Machine-learning estimates, not calculations

ML-HSE06 hybrid DFT run on HfO2 (Pca21), W on Hf's site next to interstitial H finished: binding energy (positive if they attract) (Fermi level at the conduction band's bottom) = -0.16 eV
ML-estimated HSE06 hybrid DFT run on 4H-carborundum, Ga_C–Au_Si pair finished: binding energy (positive if they attract) (Fermi level at the conduction band's bottom) = -0.43 eV
ML-HSE06 hybrid DFT run on gallium mononitride, F_i–Lu_Ga pair finished: binding energy (positive if they attract) (Lu_Ga(0) + F_i(0) → Lu_Ga–F_i(0)) = 0.68 eV
surrogate HSE06 hybrid DFT run on theta-aluminum(III) oxide, Ga_Al–C_O pair finished: binding energy (positive if they attract) (C_O(-1) + Ga_Al(0) → C_O–Ga_Al(-1)) = 0.39 eV
ML-predicted HSE06 hybrid DFT run on bixbyite diindium trioxide, Li_i–Ga_O pair finished: binding energy (positive if they attract) (Fermi level at the host's own trapped hole's level) = -1.18 eV
ML-predicted HSE06 hybrid DFT run on h-boron nitride (#194), Mn_i–Cl_N pair finished: binding energy (positive if they attract) (Cl_N(+1) + Mn_i(+1) → Cl_N–Mn_i(+2)) = -0.03 eV
estimated HSE06 hybrid DFT run on beta-Ga2O3 (C2/m), Al on Ga's site next to N on O's site finished: binding energy (positive if they attract) (Fermi level at mid-gap) = -0.21 eV
ML-predicted HSE06 hybrid DFT run on indium gallium zinc oxide (#10), Co_i–Si_Zn pair, ordered alloy finished: binding energy (positive if they attract) (Si_Zn(+2) + Co_i(+2) → Si_Zn–Co_i(+4)) = -1.36 eV
ML-HSE06 hybrid DFT run on monoclinic zirconium(IV) oxide, O_i–P_O pair finished: binding energy (positive if they attract) (P_O(-1) + O_i(-2) → P_O–O_i(-3)) = 0.04 eV
estimated HSE06 hybrid DFT run on elemental silicon, B_Si–As_Si pair finished: binding energy (positive if they attract) (Fermi level at mid-gap) = 0.37 eV
ML-predicted HSE06 hybrid DFT run on cubic diamond (carbon), C_i–Bi_C pair finished: binding energy (positive if they attract) (Bi_C(-1) + C_i(-1) → Bi_C–C_i(-2)) = 2.92 eV